Wherever a method is named below, the value is a machine-learned estimate of what it would give, not a calculation or measurement. Some random noise has been added.

According to estimated r²SCAN+rVV10, the work of adhesion (energy per area to part the interface into relaxed surfaces, leaving the impurity where the energy is lower) for an interface holding 0.58 ML of Cr between Cr (110) and Zr-terminated SrZrO3 (101) (remark: this method failed a lab check: a work of adhesion's change between two substrates) equals 2.3 J/m^2.
The estimated HSE binding energy Eb (isolated defects minus complex) for neutral pair from neutral constituents for a pair made of an interstitial vanadium atom and a N-on-As substitution in cubic boron arsenide is 2.08 eV.
In the estimated HSE description of a nearest-neighbor Agᵢ–As_Ge pair in Ge, the complex binding energy for neutral pair from neutral constituents (energy released on pairing) is 0.4 eV.
Q: What is the estimated HSE binding energy (positive if they attract) (between neutral defects) for a pair made of antimony on a lattice site and magnesium on a lattice site in diamond (C)? A: about 7.6 eV.
The estimated r²SCAN interface segregation energy (referenced to the dopant inside the semiconductor, negative if the best interface site attracts it) for C occupying one Si site in the interfacial region of Pt/SiGe (110) (remark: an idealized interface) is -0.1 eV.
The pair binding energy for neutral pair from neutral constituents (> 0 is attractive) that estimated HSE assigns to Ba on Ge's site next to interstitial Ti in diamond-cubic Ge (Fd-3m) is about 2.40 eV.
For reference, the estimated HSE binding energy E$_{b}$ for neutral pair from neutral constituents (energy cost of separating the pair) for the $\mathrm{Br_{O}}$–$\mathrm{As_{O}}$ pair in monoclinic HfO$_{2}$ (P2$_{1}$/c) is 2.72 eV.
The estimated HSE result for the binding energy E_b (neutral defects, isolated defects minus complex) of Ba_{Ge}–Ga_{Si} in zinc blende Si0.5Ge0.5 (ordered arrangement of the alloy atoms) is 0.99 eV.
The estimated HSE prediction for the binding energy (positive if they attract) (between neutral defects) of La on Ge's site next to Sc on Ge's site in zinc-blende SiGe (F-43m, an ordered alloy) is 1.7 eV.
This section concerns Nb (110) deposited over Si at a dose of 8.0e14 cm^-2 on NbO (110) (remark: this method has passed no lab check, and failed one on pairs that react), whose interfacial work of separation in estimated r²SCAN+rVV10 is 3.70 J/m^2.
Note that the estimated r²SCAN segregation energy for one Cu atom in an interstitial position where a-Y0.8Sr0.2O1.4 meets Si (100) (remark: an idealized interface; a learned potential made the glass) is 0.16 eV.
For reference, the estimated HSE binding energy (positive if they attract) (between neutral defects) for a complex of interstitial gold and interstitial chromium in zinc-blende gallium monoarsenide (F-43m, #216) is 0.5 eV.
The entry for Br on O's site next to interstitial N in rhombohedral LaAlO3 (R-3c) records the estimated HSE pairing energy (neutral defects, positive = bound) as 2.8 eV.
Question: For an overlayer of W (110) on WO2 (111) with 7.3 atoms of Mn per square nanometre at the buried interface (remark: this method has passed no lab check, and failed one on pairs that react), what is the relaxed work of adhesion in estimated r²SCAN+rVV10? Answer: 2.72 J/m^2.
For the dopant-decorated vacancy Si2V in diamond-cubic germanium (Fd-3m, #227) after capturing a single Ag interstitial (remark: all defects neutral), the stepwise interstitial binding energy expected from estimated HSE is 3.68 eV.
For Sn (100) in contact with GaN (10-10) across an interface containing 4.3e14 atoms/cm² of S (remark: not checked against measurements), we find the estimated r²SCAN relaxed interfacial work of separation to be about 1.0 J/m^2.
For reference, the estimated HSE total binding energy (neutral cluster relative to all its separate neutral parts, positive if bound) for the vacancy-dopant cluster CGaV in diamond cubic Si (Fd3̄m) is about 1.8 eV.
